{"formula": "AuGeTeO6", "sg": "C2/c, No. 15", "case": "(110) slab", "xc": "ML-PBEsol", "surface formation energy [J/m^2]": 0.71}
{"formula": "GaTiTaO6 (gallium titanium tantalum oxide)", "sg": "R3c, No. 161", "xc": "ML-r2SCAN and HSE06", "optical permittivity ε_opt": 4.90}
{"formula": "monolayer h-BN contacted by In (101)", "xc": "ML-r2SCAN+rVV10", "ideal work of separation (unrelaxed) [J/m^2]": 0.30}
{"formula": "Cd0.25Mg0.75S0.5625Te0.4375/In0.75Al0.25P on Al0.9375Ga0.0625As(001)", "xc": "ML-HSE06+SOC", "remark": "this method failed a lab check", "conduction-band edge of In0.75Al0.25P above that of Cd0.25Mg0.75S0.5625Te0.4375 [eV]": -0.11}
{"formula": "Ba3FeGe5O14", "sg": "C2, No. 5", "xc": "ML-r2SCAN+U and HSE06", "total (electronic + ionic) dielectric constant": 10.0}
{"formula": "SrY2Te4 (strontium yttrium telluride)", "sg": "C2/m, No. 12", "case": "V_Y center", "xc": "ML-HSE06", "remark": "further charges may be stable", "(0/1-) charge transition level above the VBM [eV]": 0.41}
{"formula": "Cs2WBr6", "sg": "Fm-3m", "xc": "ML-r2SCAN+U+rVV10", "electron band mass [m_0]": 3.8}
{"formula": "AgBiTeSe", "sg": "Pnma", "case": "Ag migration by the vacancy mechanism, charge: 2, path: the easiest", "xc": "ML-HSE06 on a learned potential's paths", "migration barrier [eV]": 0.43}